Estimates, from a fitted model

# ML-estimated volume modulus [gigapascals]; ML-estimated shear modulus [GPa]; ML-estimated highest optical phonon frequency [cm⁻¹]
Fe0.53Mn0.47 | 131, 78, 284
DyPbO3 | 125, 53, 592
Ga2W2C | 167, 90, 670
Tm2Ir2S7 | 107, 51, 386
CuF5C6S | 14.0, 7.1, 1734
Co2O3F | 76, 49, 751
Zn2Cu4O | 128, 41, 405
EuZr2Mn2Fe4P14 | 141, 100, 475